Estimates for ideal, clean interfaces

Q: What does ML-estimated r²SCAN+rVV10 give for silver(III) oxide (010) on zinc germanium nitride (010)?
A: The work of separation is 2.43 J/m².

Task: estimate the ML-estimated r²SCAN+rVV10 result for molybdenum(110) on nickel monoboride (010).
Answer: work of separation 4.43 J/m²

Task: estimate the ML-estimated r²SCAN+rVV10 result for titanium(10-10) on Sr3BiN(110) (remark: this method failed a lab check: work of separation).
Answer: work of separation 1.53 J/m²

Q: What does ML-estimated r²SCAN+rVV10 give for YGe(001) on iridium oxide (101)?
A: The work of separation is 3.17 J/m².

Q: What does ML-estimated r²SCAN+rVV10 give for tantalum monoboride (010) on niobium gallium carbide (0001)?
A: The work of separation is 5.95 J/m².

Task: estimate the ML-estimated r²SCAN+rVV10 result for nickel nitride (0001) on tin selenide (100) (Pnma) (remark: this method failed a lab check: work of separation).
Answer: work of separation 1.81 J/m²

Q: What does ML-estimated r²SCAN+rVV10 give for cadmium(10-10) on lanthanum oxysulfide (0001) (remark: this method failed a lab check: work of separation)?
A: The work of separation is 0.5 J/m².

Task: estimate the ML-estimated r²SCAN+rVV10 result for Pm-3m LaZn(110) on P4/mmm NbIr(100).
Answer: work of separation 3.71 J/m²

Task: estimate the ML-estimated r²SCAN+rVV10 result for Im-3m Cr(111) on P63/mmc Hf(0001).
Answer: work of separation 3.54 J/m²

Q: What does ML-estimated r²SCAN+rVV10 give for Pm-3m LaZn(110) on Fdd2 Sr3P4(100) (remark: this method failed a lab check: work of separation)?
A: The work of separation is 1.47 J/m².

Q: What does ML-estimated r²SCAN+rVV10 give for zinc orthostannate (001) [spinel (100)] on cesium fluoride (100)?
A: The work of separation is 0.94 J/m².

Task: estimate the ML-estimated r²SCAN+rVV10 result for cobalt monogermanide (001) on La2BiO2(101).
Answer: work of separation 2.1 J/m²

Q: What does ML-estimated r²SCAN+rVV10 give for YPt2(100) on ErMg(110)?
A: The work of separation is 3.22 J/m².

Q: What does ML-estimated r²SCAN+rVV10 give for copper gallium diselenide (110) on zirconium triselenide (001)?
A: The work of separation is 0.32 J/m².

Task: estimate the ML-estimated r²SCAN+rVV10 result for P63/mcm Ta5N6(0001) on Fm-3m K2O(111) (remark: this method failed a lab check: work of separation).
Answer: work of separation 1.45 J/m²

Task: estimate the ML-estimated r²SCAN+rVV10 result for P4/mmm FePt(100) on I-42m Cu2CdSnTe4(001) (remark: this method failed a lab check: work of separation).
Answer: work of separation 2.28 J/m²

Task: estimate the ML-estimated r²SCAN+rVV10 result for Im-3m W(100) on Ccce AuSn4(010).
Answer: work of separation 3.17 J/m²

Q: What does ML-estimated r²SCAN+rVV10 give for Ni2In3(10-10) on potassium(100)?
A: The work of separation is 1.15 J/m².

Task: estimate the ML-estimated r²SCAN+rVV10 result for Ti5Se4(100) on tetragonal hafnium oxide (101) (remark: this method failed a lab check: work of separation).
Answer: work of separation 0.86 J/m²

Task: estimate the ML-estimated r²SCAN+rVV10 result for Hf5Ge3(0001) on beryllium telluride (111)B (remark: this method failed a lab check: work of separation).
Answer: work of separation 1.94 J/m²

Task: estimate the ML-estimated r²SCAN+rVV10 result for P4/mmm TiAl(101) on I-43d Cu15Si4(110).
Answer: work of separation 3.33 J/m²

Q: What does ML-estimated r²SCAN+rVV10 give for P4/nmm TaMoN(001) on Fm-3m K2SnCl6(100) (remark: this method failed a lab check: work of separation)?
A: The work of separation is 0.43 J/m².

Task: estimate the ML-estimated r²SCAN+rVV10 result for Fm-3m NiSi2(110) on F-43m TaRuSb(110) (remark: this method failed a lab check: work of separation).
Answer: work of separation 2.68 J/m²

Q: What does ML-estimated r²SCAN+rVV10 give for the zirconium(0001)/rhodium silicide (001) (FeSi type) interface (remark: this method has passed no lab check, and failed one on pairs that react)?
A: The work of separation is 3.97 J/m².

Task: estimate the ML-estimated r²SCAN+rVV10 result for ruthenium(0001) on ScAuSn(100) (remark: this method failed a lab check: work of separation).
Answer: work of separation 3.07 J/m²

Task: estimate the ML-estimated r²SCAN+rVV10 result for SrSn(111) on rhodium silicide (110).
Answer: work of separation 1.64 J/m²

Task: estimate the ML-estimated r²SCAN+rVV10 result for dititanium oxide (01-11) on perovskite calcium stannate (010) (remark: this method failed a lab check: work of separation).
Answer: work of separation 3.77 J/m²

Q: What does ML-estimated r²SCAN+rVV10 give for cobalt monogermanide (100) on thulium oxysulfide (0001) (remark: this method failed a lab check: work of separation)?
A: The work of separation is 1.28 J/m².

Q: What does ML-estimated r²SCAN+rVV10 give for MgAl2Se4(0001) on silver copper sulfide (001)?
A: The work of separation is 0.29 J/m².

Task: estimate the ML-estimated r²SCAN+rVV10 result for boron phosphide (110) on beryllium oxide (10-10).
Answer: work of separation 0.91 J/m²

Q: What does ML-estimated r²SCAN+rVV10 give for P4/mcc NbTe4(100) on Pm-3m PrHg(110)?
A: The work of separation is 1.49 J/m².

Q: What does ML-estimated r²SCAN+rVV10 give for ErMg(100) on SrAgP(10-10) (remark: this method failed a lab check: work of separation)?
A: The work of separation is 1.77 J/m².